| Formula | Space group | System | Theory | Heat-capacity-weighted anharmonic linewidth (% of frequency) |
|---|---|---|---|---|
| Cs2HfW3O12 | P2/m | at 300 kelvin | ML-r²SCAN | 2.82 |
| anhydrous cadmium sulfate | I4_1/a | at 300 kelvin | ML-r²SCAN | 5.02 |
| Y8Ga2Se4O11 | Cmm2 | at 300 kelvin | ML-r²SCAN | 1.90 |
| CoCe2S5 | C2/c | at 300 kelvin | ML-r²SCAN | 3.95 |
| SrCoO(BO3) | Pnma | at 300 K | ML-r2SCAN+U | 1.36 |
| BaMg3Si4O12 | C2 | at 300 kelvin | ML-r²SCAN | 1.59 |
| Ba2Sr2As2O | P321 | at 300 K | ML-r²SCAN | 3.93 |
| NiPt(CO)6 | Fm-3m | at 300 kelvin | ML-r²SCAN | 5.43 |
| CaU2O2Cl10 | P-1 | at 300 kelvin | ML-r2SCAN+U | 6.32 |
| LaGa2O4Cl | P-1 | at 300 kelvin | ML-r²SCAN | 3.01 |
| Sr2MnZrO6 | Fm-3m | at 300 kelvin | ML-r2SCAN+U | 2.28 |
| Sc4P2S3 | C2/m | at 300 kelvin | ML-r²SCAN | 0.88 |
| In2SCl4 | I41/amd | at 300 K | ML-r2SCAN+rVV10 | 5.03 |
| AcAgTeSe | R-3m | at 300 K | ML-r2SCAN+rVV10 | 5.43 |
| GdHf3SiS6O3 | Cm | at 300 K | ML-r2SCAN+rVV10 | 1.74 |
| Ca3TeO6 | P21/c | at 300 K | ML-r²SCAN | 2.81 |
| NaHoSiS4 | P2_12_12_1 | at 300 kelvin | ML-r2SCAN+rVV10 | 4.11 |
| InGaSe3 | Cmc2_1 | at 300 kelvin | ML-r2SCAN+rVV10 | 2.02 |
| lithium iodide | Fm-3m | at 300 kelvin | ML-r2SCAN+rVV10 | 7.90 |
| HfMg6SnO10 | Cc | at 300 kelvin | ML-r²SCAN | 1.75 |
| cadmium tetrabromoaluminate | Pc | at 300 kelvin | ML-r2SCAN+rVV10 | 5.16 |
| Li2FeGeSe4 | I-42m | at 300 kelvin | ML-r²SCAN | 1.30 |
| ScSiTe3 | P-31m | at 300 kelvin | ML-r2SCAN+rVV10 | 0.97 |
| MgAl2SiP4 | I-42m | at 300 kelvin | ML-r2SCAN+rVV10 | 0.36 |